In place of calculations or measurements, all entries below give a machine-learned model's estimate of what the named method would yield. Some random noise has been added.

For Mo2B on Si(001) with Se substituting for Si at the interface (remark: an idealized interface), the minimum segregation energy (interface minus semiconductor interior, at the most favourable site) expected from ML-predicted r2SCAN is -1.75 eV.
[ML-predicted r2SCAN] The segregation energy (energy change on moving the dopant from inside the semiconductor to its most stable interface site) for the Mo interstitial at the TaB2 (AlB2 type)/SiGe(110) interface (remark: an idealized interface) is -2.0 eV.
With ML-predicted r2SCAN, the interfacial segregation energy (energy at the preferred interface site, taking the semiconductor interior as zero) for a substitutional B atom at the plane of contact between IrSi and Si(110) (remark: an idealized interface) is -0.1 eV.
In ML-predicted r2SCAN, the dopant segregation energy associated with interstitial Co placed at the Sc5Pb3 (relaxed from COD 2310215)-on-Ge(001) interface (remark: an idealized interface) is -1.8 eV.
Here the segregation energy (best interface site versus semiconductor bulk, negative values favour pile-up) for the PdSn4 (relaxed from COD 1536196)/Si(110) interface with interstitial Ru (remark: an idealized interface) is given by ML-predicted r2SCAN as -1.67 eV.
The ML-predicted r2SCAN result for the segregation energy (negative when the best interface site is more stable than a site inside the semiconductor) of the Sn-on-Si substitution in the interfacial region of In/Si(110) (remark: an idealized interface) is -0.9 eV.
What does ML-predicted r2SCAN give for the interface segregation energy (referenced to the dopant inside the semiconductor, negative if the best interface site attracts it) of the C_i defect at the interface of CoSi2 (fluorite type) on Ge(001) (remark: an idealized interface)? -3.42 eV.
According to ML-predicted r2SCAN, the segregation energy (minimum dopant energy over interface sites minus its energy within the semiconductor) for Al substituting for Ge at the buried interface of HfSi2-covered Ge(110) (remark: an idealized interface) equals -0.54 eV.
Our ML-predicted r2SCAN estimate of the dopant segregation energy (positive if the dopant prefers the semiconductor interior to every interface site) for one Li atom in an interstitial position at the buried interface of Bi-covered SiGe(001) (remark: an idealized interface) is -0.30 eV.
Applied to substitutional S on the Si site sitting between the Ir (fcc) film and the Si(111) surface (remark: an idealized interface), ML-predicted r2SCAN gives the segregation energy (negative when the best interface site is more stable than a site inside the semiconductor) as about -1.9 eV.
This section concerns an interstitial Pt atom located at the Ge(111)/Ni3Ge boundary (remark: an idealized interface), whose dopant segregation energy (positive if the dopant prefers the semiconductor interior to every interface site) in ML-predicted r2SCAN is about -1.2 eV.
At the ML-predicted r2SCAN level, the bulk-to-interface segregation energy for Ti at an interstitial site at the junction of Hf and Si(110) (remark: an idealized interface) is -2.6 eV.
Property: energy of segregation (dopant at the optimal interface site minus dopant in the semiconductor); system: substitutional As on the Si site at the interface of RhBi on Si(001) (remark: an idealized interface); ML-predicted r2SCAN value: -0.9 eV.
In the ML-predicted r2SCAN description of substitutional Ga on the Si site at the interface that Si(001) forms with NbRh3 (remark: an idealized interface), the segregation energy (final minus initial energy as the dopant leaves the semiconductor interior for the best interface site) is -1.13 eV.
For the energy of segregation (dopant at the optimal interface site minus dopant in the semiconductor) of the LaSi2/SiGe(001) heterointerface hosting the Ti_i defect (remark: an idealized interface), ML-predicted r2SCAN yields -2.2 eV.
We consider Ta at an interstitial site located at the Si(110)/Ta3Au boundary (remark: an idealized interface), for which the ML-predicted r2SCAN interface segregation energy is about -3.8 eV.
Within ML-predicted r2SCAN, the bulk-to-interface transfer energy (dopant energy at the best interface site minus that in the semiconductor) for Nb at an interstitial site at the interface of CuAl (relaxed from COD 9017528) on Si(111) (remark: an idealized interface) comes to -2.6 eV.
